1. O6 Ra3 V1 [R3, no. 146]: ML-r2SCAN meta-GGA energy advantage of parallel spin alignment over the best alternative arrangement 3 meV per magnetic atom